{"formula": "Sr5Ag3", "sg": "I4/mcm", "case": "(310) surface", "xc": "ML-r2SCAN", "work function [eV]": 2.65}
{"formula": "C-terminated WC (0001)/Nb (110) interface", "xc": "ML-r2SCAN+rVV10", "remark": "this method failed a lab check", "work of separation [J/m²]": 6.59}
{"formula": "Al0.3125Ga0.6875As0.6875P0.3125/AlGaAs (Al fraction 0.5), coherently strained to (001)-oriented GaAs", "xc": "ML-HSE06 + spin-orbit coupling", "remark": "this method failed a lab check", "electron barrier from the first layer into the second [eV]": 0.06}
{"formula": "Li3Cl4S3Br3", "sg": "R-3m", "case": "Te on Br's site", "xc": "ML-r2SCAN with HSE06 band edges", "remark": "further charges may be stable", "transition level above valence band (+1/0) [eV]": 0.99}
{"formula": "TaSe2/1L-ZrSe2 contact", "xc": "ML-r2SCAN+rVV10", "unrelaxed work of separation [J/m²]": 0.26}
{"formula": "Mo4Ta4ThS3N3", "sg": "Pm, monoclinic", "xc": "ML-r2SCAN", "phonon-limited resistivity at 300 K [μΩ cm]": 55}
{"formula": "Fddd Sc2S3(001) on Fm-3m YN(100)", "xc": "ML-r2SCAN+rVV10 with HSE06 band edges", "valence offset (film less substrate) [eV]": -0.54}
{"formula": "body-centered tetragonal In", "case": "isolated Ga solute atom", "xc": "ML-r2SCAN", "heat of solution from its element [eV]": 0.41}
{"formula": "Cd2AuIr3Y2 (001)", "sg": "P-4m2, tetragonal", "xc": "ML-r2SCAN+rVV10", "work function [eV]": 4.41}
{"formula": "Al0.875Ga0.125As0.625Sb0.375/In0.5625Ga0.4375As0.9375Sb0.0625, coherently strained to (001)-oriented In0.5625Al0.4375P", "xc": "ML-HSE06 + spin-orbit coupling", "remark": "this method failed a lab check", "electron barrier from the first layer into the second [eV]": -0.65}
{"formula": "a-Y0.7Mg0.3O1.35/Ga2AsSb interface", "xc": "ML-r2SCAN with hybrid band edges", "remark": "a learned potential made the glass; this method failed a lab check", "electron barrier [eV]": 2.28}
{"formula": "Hf3AsSe2", "sg": "P-62m, hexagonal", "xc": "ML-r2SCAN", "phonon-limited resistivity at 300 K [μΩ cm]": 35.9}